{"compound": "amorphous FeWMnB (atomic ratio Fe:W:Mn:B = 40:10:7:43)", "method": "ML-r2SCAN meta-GGA", "remark": "a learned potential made the glass", "mass density [g/cc]": 8.61}
{"compound": "amorphous Sn₁₆.₄Al₁₃.₉Te₅.₃O₆₄.₃", "method": "ML-r2SCAN+rVV10", "remark": "a learned potential made the glass", "mass density [g/cc]": 5.37}
{"compound": "amorphous Ti79Al17Zr4 oxide", "method": "ML-r2SCAN+rVV10", "remark": "a learned potential made the glass", "mass density [g/cc]": 3.89}
{"compound": "amorphous NbSbTe (atomic ratio Nb:Sb:Te = 37:17:46)", "method": "ML-r2SCAN+rVV10", "remark": "a learned potential made the glass", "mass density [g/cc]": 6.26}
{"compound": "amorphous Al₂₀.₅Hf₉.₉Sc₇.₆O₆₂", "method": "ML-r2SCAN+rVV10", "remark": "a learned potential made the glass", "mass density [g/cc]": 5.31}
{"compound": "amorphous TiGeSiSe (atomic ratio Ti:Ge:Si:Se = 11:34:23:32)", "method": "ML-r2SCAN+rVV10", "remark": "a learned potential made the glass", "mass density [g/cc]": 4.24}
{"compound": "amorphous Ge43As26Te31", "method": "ML-r2SCAN+rVV10", "remark": "a learned potential made the glass", "mass density [g/cc]": 5.32}
{"compound": "amorphous W89Zr11 oxide", "method": "ML-r2SCAN+rVV10", "remark": "a learned potential made the glass", "mass density [g/cc]": 5.35}
{"compound": "amorphous B oxynitride with 79% N", "method": "ML-r2SCAN+rVV10", "remark": "a learned potential made the glass", "mass density [g/cc]": 2.38}
{"compound": "amorphous Si₁₉.₅B₁₀.₅Al₄.₁Li₃.₄O₆₂.₅", "method": "ML-r2SCAN+rVV10", "remark": "a learned potential made the glass", "mass density [g/cc]": 2.18}
{"compound": "amorphous InSnAsSe (atomic ratio In:Sn:As:Se = 18:8:12:62)", "method": "ML-r2SCAN+rVV10", "remark": "a learned potential made the glass", "mass density [g/cc]": 5.13}
{"compound": "amorphous GeAsSbTe (atomic ratio Ge:As:Sb:Te = 12:41:8:39)", "method": "ML-r2SCAN+rVV10", "remark": "a learned potential made the glass", "mass density [g/cc]": 5.32}